| Formula | Space group | Method | Conduction-band effective mass [m_0] |
|---|---|---|---|
| Cs3TlAu6S5 | P31m, trigonal | ML-r²SCAN+rVV10 | 0.77 |
| CsBiC3O8 | P-1, triclinic | ML-r²SCAN+U | 3.2 |